Calculated results with some random noise added

formula & space group & system & theory & remark & association energy for C_N(+3) + Mg_Ga(-1) → C_N–Mg_Ga(+2) [eV] \\
\hline
wurtzite GaN & P63mc & substitutional carbon on the nitrogen sublattice next to magnesium at a gallium site & approximate HSE06 & the host may rearrange around C_N(+3) & 1.94 \\